formula & symmetry & system & theory & remark & formation energy with Fermi level in mid gap [eV] \\
\hline
CsPO3 & P21/c, no. 14 & chlorine at the oxygen position, under the most favorable growth conditions for the defect & ML-r2SCAN with HSE06 band edges & further charges may be stable & 1.6 \\